Machine-learning estimates (not simulated directly).

[ML-r²SCAN] MgSiO3 [P21/c]: bulk modulus = 121 GPa
[ML-r2SCAN+D3] a-S-As-Sb-Ge (18 at.% As, 7 at.% Sb and 7 at.% Ge, balance S) (remark: a learned potential made the glass): formation energy = -0.11 eV/atom
[ML-r²SCAN] amorphous SiO₂/HfO₂ with a mixed-oxide dipole layer (75% Ta, 25% Sr) (remark: a learned potential made the glass; this method failed a lab check; the HfO2 is largely crystalline): threshold shift = -0.440 V
[ML-r2SCAN, from the Fermi surface] Ta2Ga [I4/mcm]: mean plasma frequency = 4.09 eV